Estimates, from a fitted model

For each compound: ML-estimated band gap energy [eV]; ML-estimated highest phonon frequency [cm⁻¹]; ML-estimated total thermal conductivity [W/(m K)]; ML-estimated characteristic Debye temperature [kelvin]; ML-estimated Young modulus [GPa]
Mn2Ir3O8 (C2/c), 0.76 680 7.1 361 160
Ba1.6Ni0.4V2O7, 2.24 970 1.9 343 73
CeIn3S5.98Se0.02, 1.12 340 1.0 264 68
CrSiSe3, 1.13 560 2.0 262 55
zinc nitride fluoride, 3.28 640 6.3 374 110
VS3 (Ama2), 0.93 590 3.6 305 57
RbScSe2, 2.40 260 2.0 251 66
ScNbSSe4, 0.85 400 1.8 231 58